# Machine-learning estimates (not calculations)

When ScNb2Ge2B4 [R3m] is calculated with ML-DFT-r2SCAN, the estimated E_gap is 0.0 eV.
We ran ML-DFT-r2SCAN on HfZrAl2 [P4/mmm] and found that its estimated E_gap is 0.0 eV.